(10-1)-oriented AlGaSbAs surface (space group #7)
functional: ML-r²SCAN
ionization potential: 5.09 eV

Li5In3Sb4Se4S6 (space group P-1), (10-1) surface
functional: ML-r²SCAN
ionization potential: 4.90 eV

(100)-oriented cubic spinel zinc silicate surface
functional: ML-r²SCAN
ionization potential: 7.12 eV

(102)-oriented AgZn2GaSe4 surface (space group #121)
functional: ML-r2SCAN+rVV10
ionization potential: 5.82 eV

Cs2CuTh5Te12 (space group I4/mcm), (100) surface
functional: ML-r²SCAN
ionization potential: 4.53 eV

(10-1)-oriented Cu(BrO3)2 surface (space group #4)
functional: ML-r2SCAN+U
ionization potential: 7.67 eV

(130)-oriented Mg2In4Si5O18 surface (space group #66)
functional: ML-r²SCAN
ionization potential: 6.82 eV

(102)-oriented AgCd2GaSe4 surface (space group #121)
functional: ML-r2SCAN+rVV10
ionization potential: 5.82 eV

MgGa2PtN4 (space group I-42m), (101) surface
functional: ML-r2SCAN+rVV10
ionization potential: 5.07 eV

(21-30)-oriented Sc6RhO12 surface (space group #148)
functional: ML-r²SCAN
ionization potential: 6.14 eV

NaCuNO4 (space group P2/c), (10-2) surface
functional: ML-r2SCAN+U
ionization potential: 6.04 eV

MgCdSe2 (space group Pna21), (110) surface
functional: ML-r²SCAN
ionization potential: 6.32 eV

(112)-oriented Mg4Cu2PbF14 surface (space group #5)
functional: ML-r²SCAN
ionization potential: 7.20 eV

(110)-oriented HfNb2O7 surface (space group #205)
functional: ML-r²SCAN
ionization potential: 8.39 eV

Na6Pu2MgGe3Te12 (space group I-4), (211) surface
functional: ML-r²SCAN
ionization potential: 4.55 eV

(1-11)-oriented Cs3Sc9BeCoTe17 surface (space group #2)
functional: ML-r2SCAN+rVV10
ionization potential: 4.67 eV

(010)-oriented Li2SiP2 surface (space group #72)
functional: ML-r2SCAN+rVV10
ionization potential: 4.23 eV

(10-1)-oriented C11H8HgI3N3O surface (space group #12)
functional: ML-r2SCAN+rVV10
ionization potential: 5.88 eV

(010)-oriented LaNpN3 surface (space group #31)
functional: ML-r²SCAN
ionization potential: 3.43 eV

(11-20)-oriented sodium magnesium phosphate surface (space group #173)
functional: ML-GGA-PBEsol
ionization potential: 5.78 eV

(01-13)-oriented calcium borophosphate surface (space group #152)
functional: ML-r2SCAN+rVV10
ionization potential: 7.23 eV

LaMg3N3 (space group P63/mmc), (0001) surface
functional: ML-r²SCAN
ionization potential: 2.97 eV

RbSiTe2 (space group P-421m), (110) surface
functional: ML-r2SCAN+rVV10
ionization potential: 3.92 eV

Si40C39 (space group I-4), (102) surface
functional: ML-r²SCAN
ionization potential: 5.42 eV